Estimated by a model fitted to DFT

ML-r2SCAN+rVV10 gives Fm-3m Ir(111) on Fddd RuAl2(111) (remark: this method failed a lab check: work of separation) a work of separation of 4.09 J m⁻².
ML-r2SCAN+rVV10 gives Os(0001) deposited on tetragonal HfO₂(101) (remark: this method failed a lab check: work of separation) a work of separation of 1.63 J m⁻².